Estimates, from a fitted model

Columns: ML-estimated band gap [electron volts]; ML-estimated hardness [GPa]; ML-estimated α_L [10⁻⁶/K]
SrC2Se2N2 = 4.15, 2.03, 20
Cs0.4Rb0.6ErZnSe3 = 2.48, 1.81, 20
Na2Al2SnS6 = 2.87, 1.79, 15
GeNiO3 = 3.77, 9.3, 9
Ba3HfIn2Se8 = 1.87, 2.44, 12
Cr4SnS7 = 0.92, 4.35, 10
TaRb6Hf3Br18Cl5 = 3.13, 0.77, 34
Ag3SBr0.46I0.54 = 1.02, 0.56, 22
Sr2In7HO14 = 3.43, 7.3, 11
Cu0.2898Ag0.1302Bi2Se3 = 0.64, 1.13, 15
Mn3Ge3Bi2Se12 = 1.03, 1.65, 11
KTmSe2 = 3.22, 1.60, 16
ZnSc2O4 = 5.06, 10.0, 8
RbZn2YCl2O3 = 5.27, 2.74, 17
Mn3Zn1.99Cd0.01O8 = 1.68, 9.5, 7.8
Ba4Sm3S8Cl = 2.79, 2.49, 14
SbAsS4 = 1.97, 0.87, 17
Ga4.5Al0.5GePb4S12 = 2.33, 1.98, 12
Mo0.3Sn0.7Se2 = 0.69, 1.77, 12
cubic Co0.2Li1.8O (#225) = 3.48, 4.13, 20
orthorhombic ScMgAgS3 (#63) = 2.29, 2.20, 14
TlNbS3 = 0.87, 1.24, 15
Ag0.1Au0.9In5Te8 = 0.63, 1.45, 10
Ag3Sb0.82As0.18S3 = 1.95, 1.06, 17